Estimated by a model fitted to DFT

At the ML-predicted DFT-HSE06 level, the F-Ga pair (F_i–Ga_Be) in wurtzite BeO shows a complex binding energy (neutral defects, isolated defects minus complex) of 6.74 eV. At the ML-estimated DFT-HSE06 level, a pair made of vanadium in an interstitial position and C in an interstitial position in diamond cubic Si [Fd-3m, no. 227] shows a complex binding energy (C_i⁰ + vanadium_i⁺¹ -> (C_i-vanadium_i)⁺¹, isolated defects minus complex) of 2.08 eV. At the ML-estimated DFT-HSE06 level, a pair made of vanadium in an interstitial position and an O interstitial in bixbyite In2O3 [Ia-3, no. 206] (remark: shallow levels aren't counted) shows a (+3/+1) defect level above the top of the valence band of 1.19 eV. According to ML-estimated DFT-HSE06, the Sb-Li pair (SbAl–LiAl) in alpha-Al2O3 has a complex binding energy (Li_Al⁻² + Sb_Al⁺² -> (Li_Al-Sb_Al)⁰, isolated defects minus complex) of 2.12 eV. At the ML-estimated DFT-HSE06 level, the B-Ag pair (BGa–AgGa) in wurtzite GaN [P6_3mc, no. 186] (remark: shallow levels aren't counted) shows a (0/-1) defect level above the top of the valence band of 0.93 eV. At the surrogate DFT-HSE06 level, the Se-Ru pair (SeSi–RuSi) in β-SiC shows a complex binding energy (neutral defects, isolated defects minus complex) of 0.52 eV. At the ML-predicted DFT-HSE06 level, the Li-Ga pair (LiZr–GaHf) in HfZrO4 [Pc, no. 7] (an ordered alloy) (remark: shallow levels aren't counted) shows a (-1/-2) defect level above the top of the valence band of 1.46 eV. At the ML-predicted DFT-HSE06 level, the P-Cu pair (PGe–CuGe) in zinc-blende SiGe (an ordered alloy) (remark: shallow levels aren't counted) shows a (-1/-2) defect level above the top of the valence band of 0.81 eV. According to ML-predicted DFT-r2SCAN, Ar interstitial migration in GaSb [F-43m, no. 216] (zinc-blende, neutral charge state) has a migration barrier of 0.93 eV. According to surrogate DFT-HSE06, the W-Te pair (WGa–TeAs) in zinc-blende GaAs [F-43m, no. 216] has a complex binding energy (n-type limit, E_F = E_c, isolated defects minus complex) of 0.72 eV. At the ML-predicted DFT-HSE06 level, the Si-Fe pair (SiO–FeSi) in alpha-quartz SiO2 shows a complex binding energy (Fe_Si⁻¹ + Si_O⁰ -> (Fe_Si-Si_O)⁻¹, isolated defects minus complex) of 1.34 eV. At the surrogate DFT-HSE06 level, the In-C pair (InAl–CN) in 2H-AlN shows a complex binding energy (C_N⁻¹ + In_Al⁰ -> (C_N-In_Al)⁻¹, isolated defects minus complex) of 0.16 eV. According to estimated DFT-HSE06, the Ba-B pair (BaHf–BHf) in monoclinic HfO2 [P2_1/c, no. 14] has a complex binding energy (n-type limit, E_F = E_c, isolated defects minus complex) of 0.3 eV. According to surrogate DFT-HSE06, the Cl-Cl pair (ClO–ClO) in rutile SnO2 has a complex binding energy (n-type limit, E_F = E_c, isolated defects minus complex) of -0.12 eV. According to estimated DFT-HSE06, the Si-Ga pair (SiSn–GaSn) in romarchite (SnO) has a complex binding energy (E_F = E_v + E_g/2, isolated defects minus complex) of 0.07 eV. According to ML-estimated DFT-HSE06, the Si-Mn pair (SiN–MnSi) in beta-Si3N4 (remark: shallow levels aren't counted) has a (+3/+2) defect level above the top of the valence band of 0.65 eV. At the estimated DFT-HSE06 level, the Mg-C pair (MgLa–CAl) in rhombohedral LaAlO3 [R-3c, no. 167] shows a complex binding energy (C_Al⁻¹ + Mg_La⁻¹ -> (C_Al-Mg_La)⁻², isolated defects minus complex) of 0.25 eV. At the ML-predicted DFT-HSE06 level, the Cr-B pair (Cr_i–B_C) in cubic diamond (C) shows a complex binding energy (neutral defects, isolated defects minus complex) of 5.6 eV. At the surrogate DFT-HSE06 level, the F-Sr pair (F_i–Sr_Ga) in CuAu-I ordered InGaAs2 (an ordered alloy) shows a complex binding energy (Sr_Ga⁻¹ + F_i⁺¹ -> (Sr_Ga-F_i)⁰, isolated defects minus complex) of 0.71 eV. At the estimated DFT-HSE06 level, interstitial Fe next to interstitial Ni in zinc-blende ZnS [F-43m] shows a complex binding energy (n-type limit, E_F = E_c, isolated defects minus complex) of 0.29 eV. According to surrogate DFT-HSE06, the Mn-Fe pair (Mn_i–Fe_Ga) in beta-Ga2O3 [C2/m, no. 12] (remark: shallow levels aren't counted) has a (+3/+2) defect level below the bottom of the conduction band of 3.04 eV. At the estimated DFT-HSE06 level, the C-Ge pair (C_i–Ge_Zr) in m-ZrO2 shows a complex binding energy (neutral defects, isolated defects minus complex) of 1.56 eV. At the ML-estimated DFT-HSE06 level, the Mn-vacancy pair (Mn_i–V_Ti) in rutile TiO2 [P4_2/mnm, no. 136] shows a complex binding energy (V_Ti⁻⁴ + Mn_i⁺⁴ -> (V_Ti-Mn_i)⁰, isolated defects minus complex) of 2.64 eV. At the ML-estimated DFT-HSE06 level, the Lu-Ba pair (LuZn–BaZn) in cubic ZnSe shows a complex binding energy (E_F = E_v + E_g/2, isolated defects minus complex) of 0.02 eV. At the surrogate DFT-HSE06 level, the Zn-Cd pair (ZnSc–CdSc) in bixbyite Sc2O3 (remark: shallow levels aren't counted) shows a (-1/-2) defect level above the top of the valence band of 1.46 eV. At the ML-DFT-r2SCAN level, diffusion of Mg-site K via Mg vacancies in MgO [Fm-3m, no. 225] (rock-salt, 3- charge state) shows a migration barrier of 2.31 eV. According to surrogate DFT-HSE06, Sb on Y's site next to interstitial K in cubic Y2O3 [Ia-3] (remark: shallow levels aren't counted) has a (-2/-3) defect level below the bottom of the conduction band of 0.15 eV. According to ML-DFT-HSE06, As interstitial migration in ZnTe [F-43m, no. 216] (zinc-blende, 1+ charge state) has a migration barrier of 0.51 eV.